Properties predicted by machine learning:

crystal; symmetry; theory; lowest plasmon energy [eV]
OsIrGa4; I4_1/amd, tetragonal; ML-r²SCAN; 17.4
SrPt4Pb2; Cm, monoclinic; ML-r²SCAN; 11.7
CaPd3Cu2; P6/mmm, hexagonal; ML-r²SCAN; 6.6
Y6PdIn2; P-62m, hexagonal; ML-r²SCAN; 12.3
Ba2Pd4Si3P; P-4m2, tetragonal; ML-r²SCAN; 12.5
Ti2CuMn2; Cmmm; ML-r²SCAN; 13.9
UGeTe; P4/nmm, tetragonal; ML-r²SCAN; 16.5
K4Sr6CuNi; P4mm, tetragonal; ML-r²SCAN; 4.4
Zr2Sc16Sn2P13; C2/m, monoclinic; ML-r²SCAN; 17.6
Sc2HfPd3Ni3; Pmmm, orthorhombic; ML-r²SCAN; 11.3
Y2Ru2Ti; Cmce, orthorhombic; ML-r²SCAN; 11.3
Nb2Pt3InGa4; I-43m, cubic; ML-r²SCAN; 16.1
ScAsGe; Cmcm, orthorhombic; ML-r²SCAN; 17.3
BaPt4B; P6/mmm; ML-r²SCAN; 14.3
Mg5Pt3; P-62m, hexagonal; ML-r²SCAN; 11.3
Ca3Sn2Sb3P; C2/m, monoclinic; ML-r²SCAN; 13.4
La2CuZn3Ge4; P-4m2, tetragonal; ML-r²SCAN; 14.1
Fe3ZnSnS2; R-3m, rhombohedral; ML-r²SCAN; 18.2
BaLaGe; P4/nmm, tetragonal; ML-r²SCAN; 10.3
Pd2Sn; I4/mmm, tetragonal; ML-r²SCAN; 13.3
Ni3CuGa3Ir; Pmna, orthorhombic; ML-r²SCAN; 17.5
Mn3Ga2S2; R-3m; ML-r²SCAN; 18.0
La2Y2Al4Ru3Pt13; P-6m2, hexagonal; ML-r²SCAN; 13.8
Ba3MgGa4; Pmmn, orthorhombic; ML-r²SCAN; 10.0